{"formula": "BeSiAsP", "sg": "Cc", "case": "Al-for-Si substitution (Al_Si)", "xc": "ML-HSE06", "remark": "further charges may be stable", "trap level Et − Ev (0/1−) [eV]": 0.05}
{"formula": "chalcopyrite AlLiTe2", "case": "Co-for-Li substitution (Co_Li)", "xc": "ML-HSE06", "remark": "further charges may be stable", "trap level Et − Ev (0/1−) [eV]": 2.85}
{"formula": "Sr2GaPaO6", "sg": "I4/m", "case": "O vacancy", "xc": "ML-DD-RSH-CAM", "remark": "further charges may be stable", "trap level Et − Ev (0/1−) [eV]": 5.39}
{"formula": "LiBe4P3 (lithium beryllium phosphide)", "sg": "Cmcm", "case": "C-for-P substitution (C_P)", "xc": "ML-r2SCAN with HSE06 band edges", "remark": "further charges may be stable", "trap level Et − Ev (0/1−) [eV]": 0.00}
{"formula": "CdCu2GeTe2Se2", "sg": "C2", "case": "As-for-Se substitution (As_Se)", "xc": "ML-r2SCAN+rVV10 with HSE06 band edges", "remark": "further charges may be stable", "trap level Et − Ev (0/1−) [eV]": 0.06}
{"formula": "Cu2MnO4", "sg": "I-42m", "case": "interstitial Mn", "xc": "ML-r2SCAN+rVV10 with HSE06 band edges", "remark": "further charges may be stable", "trap level Et − Ev (0/1−) [eV]": 1.73}
{"formula": "ZnSiN2", "sg": "Pna21", "case": "N vacancy", "xc": "ML-DD-RSH-CAM", "remark": "further charges may be stable", "trap level Et − Ev (0/1−) [eV]": 4.62}
{"formula": "orthorhombic ZnAs", "case": "N-for-As substitution (N_As)", "xc": "ML-r2SCAN with HSE06 band edges", "remark": "further charges may be stable", "trap level Et − Ev (0/1−) [eV]": 0.62}
{"formula": "LuYO4", "sg": "Cm", "case": "N-for-O substitution (N_O)", "xc": "ML-r2SCAN with HSE06 band edges", "remark": "further charges may be stable", "trap level Et − Ev (0/1−) [eV]": 2.66}
{"formula": "Cd2TeSe", "sg": "Cm", "case": "Te self-interstitial (Te_i)", "xc": "ML-r2SCAN+rVV10 with HSE06 band edges", "remark": "further charges may be stable", "trap level Et − Ev (0/1−) [eV]": 1.46}
{"formula": "SrAs", "sg": "P-62m", "case": "Se on As's site", "xc": "ML-r2SCAN+rVV10 with HSE06 band edges", "remark": "further charges may be stable", "trap level Et − Ev (0/1−) [eV]": 0.20}
{"formula": "NbAl3Ca3Ge2Te14", "sg": "P321", "case": "vacant Ge site (Va_Ge)", "xc": "ML-r2SCAN with HSE06 band edges", "remark": "further charges may be stable", "trap level Et − Ev (0/1−) [eV]": 0.76}
{"formula": "MgTeP2", "sg": "I-42d", "case": "interstitial P", "xc": "ML-r2SCAN with HSE06 band edges", "remark": "further charges may be stable", "trap level Et − Ev (0/1−) [eV]": 1.01}
{"formula": "SbO2F", "sg": "C2/c", "case": "Cl-for-O substitution (Cl_O)", "xc": "ML-r2SCAN with HSE06 band edges", "remark": "further charges may be stable", "trap level Et − Ev (0/1−) [eV]": 3.18}
{"formula": "GdScO3 (gadolinium scandium oxide)", "sg": "Pnma", "case": "Sc antisite on the Gd site (Sc_Gd)", "xc": "ML-r2SCAN with HSE06 band edges", "remark": "further charges may be stable", "trap level Et − Ev (0/1−) [eV]": 5.49}
{"formula": "GaLiSi2As4", "sg": "I-4", "case": "vacant As site (Va_As)", "xc": "ML-HSE06", "remark": "further charges may be stable", "trap level Et − Ev (0/1−) [eV]": 0.74}
{"formula": "Sc4In2O9 (scandium indium oxide)", "sg": "P-3c1", "case": "Fe-for-Sc substitution (Fe_Sc)", "xc": "ML-r2SCAN with HSE06 band edges", "remark": "further charges may be stable", "trap level Et − Ev (0/1−) [eV]": 3.93}
{"formula": "Li2CeP2", "sg": "P-3m1", "case": "Mg on Li's site", "xc": "ML-HSE06", "remark": "further charges may be stable", "trap level Et − Ev (0/1−) [eV]": 1.58}
{"formula": "Ba2GaSiP", "sg": "P21/m", "case": "Mg on Ga's site", "xc": "ML-HSE06", "remark": "further charges may be stable", "trap level Et − Ev (0/1−) [eV]": 0.02}
{"formula": "MgTiO3 (magnesium titanium oxide)", "sg": "R3c", "case": "Sn-for-Ti substitution (Sn_Ti)", "xc": "ML-HSE06", "remark": "further charges may be stable", "trap level Et − Ev (0/1−) [eV]": 4.93}
{"formula": "CuBSe2", "sg": "Pna21", "case": "F on Se's site", "xc": "ML-r2SCAN with HSE06 band edges", "remark": "further charges may be stable", "trap level Et − Ev (0/1−) [eV]": 1.37}
{"formula": "Cs2PtO2 (cesium platinum oxide)", "sg": "I4/mmm", "case": "Mg-for-Cs substitution (Mg_Cs)", "xc": "ML-r2SCAN with HSE06 band edges", "remark": "further charges may be stable", "trap level Et − Ev (0/1−) [eV]": 2.48}
{"formula": "CuAuF6", "sg": "P21/c", "case": "S on F's site", "xc": "ML-HSE06", "remark": "further charges may be stable", "trap level Et − Ev (0/1−) [eV]": 1.57}
{"formula": "tetragonal WMgSr2O6", "case": "Pt-for-Sr substitution (Pt_Sr)", "xc": "ML-r2SCAN with HSE06 band edges", "remark": "further charges may be stable", "trap level Et − Ev (0/1−) [eV]": 3.31}
{"formula": "MgP2O6", "sg": "C2/c", "case": "N-for-O substitution (N_O)", "xc": "ML-r2SCAN with HSE06 band edges", "remark": "further charges may be stable", "trap level Et − Ev (0/1−) [eV]": 2.62}
{"formula": "CdAg2GeSe4", "sg": "I-42m", "case": "Li-for-Cd substitution (Li_Cd)", "xc": "ML-r2SCAN+rVV10 with HSE06 band edges", "remark": "further charges may be stable", "trap level Et − Ev (0/1−) [eV]": 0.05}
{"formula": "GeS", "sg": "Pnma", "case": "P-for-S substitution (P_S)", "xc": "ML-r2SCAN+rVV10 with HSE06 band edges", "remark": "further charges may be stable", "trap level Et − Ev (0/1−) [eV]": 0.20}
{"formula": "Al2Ag2Te3S", "sg": "C2", "case": "vacant S site (Va_S)", "xc": "ML-r2SCAN+rVV10 with HSE06 band edges", "remark": "further charges may be stable", "trap level Et − Ev (0/1−) [eV]": 1.63}
{"formula": "Zr2SeS3", "sg": "C2/m", "case": "Nb-for-Zr substitution (Nb_Zr)", "xc": "ML-r2SCAN+rVV10 with HSE06 band edges", "remark": "further charges may be stable", "trap level Et − Ev (0/1−) [eV]": 1.25}
{"formula": "Mg3MoO6 (magnesium molybdenum oxide)", "sg": "R-3", "case": "Mo antisite on the Mg site (Mo_Mg)", "xc": "ML-r2SCAN with HSE06 band edges", "remark": "further charges may be stable", "trap level Et − Ev (0/1−) [eV]": 3.67}
{"formula": "Zn2Si2SbAs3", "sg": "C2", "case": "Ga on Zn's site", "xc": "ML-HSE06", "remark": "further charges may be stable", "trap level Et − Ev (0/1−) [eV]": 1.44}
{"formula": "ZnPtS2", "sg": "P2/m", "case": "Cr on Zn's site", "xc": "ML-r2SCAN+rVV10 with HSE06 band edges", "remark": "further charges may be stable", "trap level Et − Ev (0/1−) [eV]": 1.45}